Ag$_{2}$BaGeSeS$_{3}$ (P1) by ML-r2SCAN and r2SCAN+rVV10 => static dielectric constant κ 12